| compound | space group | system | method | result |
|---|---|---|---|---|
| Ag5ZnSb | P4/mmm | (201) surface | ML-RPBE | Ead of Cl using RPBE -0.63 eV |
| (102)-oriented ZnSiAsP surface | I2_12_12_1 | - | ML-RPBE | OH adsorption energy (RPBE) -0.41 eV |
| (110)-oriented Ga4Al3V3 surface | Im-3m | - | ML-r²SCAN | energy of oxygen adsorption with the regularized-restored SCAN (r²SCAN) functional -1.81 eV |
| (01-12)-oriented Lu3Sb2S surface | P-3m1 | - | ML-RPBE | Ead of O using RPBE -1.20 eV |
| (001)-oriented Ga8IrLa2 surface | P4/mmm | - | an ML model of the study of adsorption in HSE06 (starting from r2SCAN's structures) | ΔE_H* (HSE06) -0.12 eV |
| (310)-oriented CrCa4LiF12 surface | P2_12_12 | - | ML-RPBE | Ead of N using RPBE 2.22 eV |
| (111)-oriented FTiC2 surface | P4/mmm | - | an ML model of the study of adsorption in HSE06 (starting from r2SCAN's structures) | ΔE_ads(OH) at the HSE06 level -0.48 eV |
| (001)-oriented SnHo2S surface | I4_1/amd | - | ML-r²SCAN | energy of hydrogen adsorption with the regularized-restored SCAN (r²SCAN) functional 0.22 eV |
| (001)-oriented Cd3Be4MgGe8P16 surface | P-1 | - | an ML model of the study of adsorption in HSE06+D4 (starting from r2SCAN's structures) | energy of adsorption of oxygen from D4-corrected HSE06 -0.17 eV |
| (201)-oriented GaRhNi4 surface | Pmma | - | ML-BEEF-vdW, on RPBE's structures | O adsorption energy (BEEF-vdW) 0.14 eV |
| V4BeB2P2 | Cmce | (100) surface | ML-BEEF-vdW, on RPBE's structures | H adsorption energy (BEEF-vdW) -0.62 eV |
| (100)-oriented YSi2 surface | P2/m | - | ML-RPBE | Ead of H using RPBE 0.00 eV |
| (11-20)-oriented Al2NbSc3 surface | P-3m1 | - | an ML model of the study of adsorption in HSE06+D4 (starting from r2SCAN's structures) | energy of adsorption of hydrogen from D4-corrected HSE06 -1.42 eV |
| (001)-oriented Ga3CuSi2Te2 surface | P-4m2 | - | an ML model of the study of adsorption in HSE06 (starting from r2SCAN's structures) | ΔE_S* (HSE06) 0.76 eV |
| (0001)-oriented Fe2Ir5 surface | R-3m | - | ML-r²SCAN | energy of oxygen adsorption with the regularized-restored SCAN (r²SCAN) functional 0.70 eV |
| (001)-oriented Fe5Si2B surface | I4/mcm | - | an ML model of the study of adsorption in HSE06 (starting from r2SCAN's structures) | ΔE_H* (HSE06) -0.42 eV |